Surrogate-model predictions for materials that may not exist (not first-principles results).

Ca$_3$In$_2$Br$_8$ [C2/m, #12] was studied in ML-DFT-HSE06, where its estimated bandgap energy equals 4.32 eV.
Sr$_{11}$Al$_{14}$O$_{32}$ [C2, #5] was studied in ML-GW (G0W0@r²SCAN), where its estimated bandgap energy equals 5.75 eV.
Within ML-DFT-HSE06, Pd2ZrSb [P63/mmc] is found to have an estimated bandgap energy of 0.00 eV.
Within ML-DFT-HSE06, LiSrCaZnPN$_4$ [P2$_1$, #4] is found to have an estimated bandgap energy of 3.55 eV.
Within ML-DFT-HSE06, Cd$_{30}$SnSe$_{32}$ [Amm2, #38] is found to have an estimated bandgap energy of 1.22 eV.
Cr$_2$(CN$_2$)$_3$ [R$\bar{3}$c, #167] was studied in ML-DFT-HSE06, where its estimated bandgap energy equals 2.91 eV.
Ba$_4$Zr$_2$SnTeO$_{12}$ [R3, #146] was studied in ML-DFT-HSE06, where its estimated bandgap energy equals 3.38 eV.
Ho$_5$V$_2$SnSb$_4$Se$_5$ [I$\bar{4}$m2, #119] was studied in ML-DFT-HSE06 (remark: 4f levels left out), where its estimated bandgap energy equals 0.00 eV.
Fe$_3$CrV$_4$O$_{16}$ [P2/m, #10] was studied in ML-DFT-HSE06, where its estimated bandgap energy equals 3.04 eV.
Within ML-DFT-HSE06, NaGd(SO$_4$)$_2$·H$_2$O [P3$_2$21, #154] is found to have an estimated bandgap energy of 7.49 eV.
BaTb$_2$CoO$_5$ [Pnma, #62] was studied in ML-DFT-HSE06 (remark: 4f levels left out), where its estimated bandgap energy equals 3.79 eV.
Within ML-GW (G0W0@r²SCAN), Tl$_3$TaTe$_4$ [I$\bar{4}$3m, #217] is found to have an estimated bandgap energy of 2.36 eV.
Within ML-GW (G0W0@HSE06), Sc$_4$SiB$_4$S [P$\bar{6}$m2, #187] is found to have an estimated bandgap energy of 0.15 eV.
Within ML-GW (G0W0@r²SCAN), Gd$_2$O$_2$(CN$_2$) [P$\bar{3}$m1, #164] is found to have an estimated bandgap energy of 5.83 eV.
Within ML-DFT-HSE06, HgLi2SnSeS3 [Cm] is found to have an estimated bandgap energy of 2.26 eV.
Ge$_{15}$Te$_3$Se$_8$S$_4$ [C2/m, #12] was studied in ML-HSE06+D3, where its estimated bandgap energy equals 0.46 eV.